Task: estimate the ML-DFT-r2SCAN result for La3Y2Mo2Pt6Rh8 (Cm).
Answer: largest atomic moment 0.34 μB

Q: What does ML-DFT-r2SCAN give for Cr1 Fe8 V7 (P2221)?
A: The largest atomic moment is 2.8 μB.

Q: What does ML-DFT-r2SCAN give for Al10 Gd1 Ru2 (Cmcm)?
A: The largest atomic moment is 7 μB.

Task: estimate the ML-r2SCAN+rVV10 result for IrTiTe2 (P-3m1).
Answer: largest atomic moment 0.7 μB

Q: What does ML-DFT-r2SCAN give for Ca2NiNbO6 (P21/c)?
A: The largest atomic moment is 0.9 μB.

Q: What does ML-DFT-r2SCAN give for Co8 Ga1 Ge1 (Amm2)?
A: The largest atomic moment is 2.0 μB.

Task: estimate the ML-DFT-r2SCAN result for Cu2 Fe5 Li5 O12 (C2).
Answer: largest atomic moment 3.8 μB

Task: estimate the ML-DFT-r2SCAN result for Cu8 Mn3 Si5 (Pm-3m).
Answer: largest atomic moment 3.7 μB

Task: estimate the ML-DFT-r2SCAN result for B2 Mn1 V2 (Immm).
Answer: largest atomic moment 1.9 μB

Task: estimate the ML-DFT-r2SCAN result for Co1 Cu3 Zr1 (Pbcm).
Answer: largest atomic moment 1.4 μB

Q: What does ML-DFT-r2SCAN give for B16 Fe3 Ti1 U3 V1 (Cm)?
A: The largest atomic moment is 1.6 μB.

Q: What does ML-DFT-r2SCAN give for B3 Eu1 O6 (C2/c)?
A: The largest atomic moment is 6 μB.